These calculated values have been blurred a little, so none is exact.

Applied to the F_{O}-Hf_{Al} complex in θ-aluminum oxide (C2/m), approximate PBE0 gives the E(2+/0) - E_VBM as about 4.72 eV.
The entry for a TlF3(010)/BaSe(100) heterostructure records the approximate r2SCAN+rVV10 with HSE06 band edges valence band discontinuity ΔE_v (positive if higher in TlF3) as about -3.82 eV.
Note that the approximate HSE06 E(0/3-) - E_VBM for the Al_{Zr}-C_{O} complex in HZO (Pc, an ordered alloy) is about 3.56 eV.
When the In_{Ga}-Li_{Ga} complex in β-gallium(III) oxide is treated with approximate r²SCAN, the E(-/2-) - E_VBM is about 1.1 eV.
[approximate HSE06] The energy on the As site in the first atomic layer of In0.25Ga0.75As relative to the main interface site for the In0.25Ga0.75As/GaAs(001) heterojunction with an interfacial S_As defect (1.56×10¹⁴ per cm²) is -0.04 eV.
